Output of a DFT surrogate (not first-principles results):

ML-DFT (r2SCAN) run on La6RuTe5 in P-1, (011) surface finished: surface energy σ = 0.57 J m-2